These calculated values have been blurred a little, so none is exact

When Mn_Ga-Si_Ga in hexagonal gallium(III) nitride is calculated with approximate HSE06, the Eb ((Mn_Ga–Si_Ga)•• from Mn_Ga• + Si_Ga•, positive if bound) is -0.3 eV.